## Y2OCl3 [C2/m]
ML-r2SCAN + spin-orbit coupling results
valence-band spin splitting Δ_v: 0.00 meV

## BZT (barium zinc tantalum oxide)
ML-r2SCAN + spin-orbit coupling results
valence-band spin splitting Δ_v: 0.00 meV